Estimated by a model fitted to DFT

MgPd(110) [Pm-3m]/TaNi2(001) [I4/mmm] junction by ML-predicted r2SCAN+rVV10 -> work of separation 3.25 J/m2
Fm-3m Au(110) on Pnma IrSi(011) by ML-predicted r2SCAN+rVV10 -> work of separation 2.34 J/m2
P-3m1 Sb2Te(0001) on Cmce BaSiN2(010) by ML-predicted r2SCAN+rVV10 (remark: this method failed a lab check: work of separation) -> work of separation 0.46 J/m2
P63/mmc PtSn(10-10) on P63/mmc Mg(0001) by ML-predicted r2SCAN+rVV10 -> work of separation 1.66 J/m2
P6/mmm LaZn5(11-21) on I-43d Cu15Si4(100) by ML-predicted r2SCAN+rVV10 -> work of separation 2.77 J/m2
Cmc21 Sr2Nb2O7(010) on I-42d CuAlSe2(101) by ML-predicted r2SCAN+rVV10 -> work of separation 0.57 J/m2
HfRu(110) [Pm-3m]/BN(110) [F-43m] junction by ML-predicted r2SCAN+rVV10 (remark: this method failed a lab check: work of separation) -> work of separation 2.86 J/m2
I41/amd GdVO4(110) on I4/mmm Sr4As2O(001) by ML-predicted r2SCAN+rVV10 -> work of separation 0.78 J/m2
P4/mmm TaRu(111) on Fm-3m LiBr(100) by ML-predicted r2SCAN+rVV10 (remark: this method failed a lab check: work of separation) -> work of separation 0.87 J/m2
Na(100) [Im-3m]/MoSe2(0001) [P63/mmc] junction by ML-predicted r2SCAN+rVV10 (remark: this method failed a lab check: work of separation) -> work of separation 0.7 J/m2
MoP(10-10) [P-6m2]/Ca2SnO4(101) [Pbam] junction by ML-predicted r2SCAN+rVV10 (remark: this method failed a lab check: work of separation) -> work of separation 1.1 J/m2
Pm-3m CoGa(110) on P42/ncm AuBr(001) by ML-predicted r2SCAN+rVV10 (remark: this method failed a lab check: work of separation) -> work of separation 0.44 J/m2